| Compound | Method | Interface energy per unit area [J m-2] |
|---|---|---|
| CuGa2 on GaN(0001) | ML-r2SCAN meta-GGA | 0.97 |
| VIr on top of AlSb (110) | ML-r2SCAN meta-GGA | 0.76 |
| Ni2In on top of Ga2AsP (110) | ML-r2SCAN meta-GGA | 0.30 |
| CaAl2 on top of O-terminated diamond (111) | ML-r2SCAN meta-GGA | -5.99 |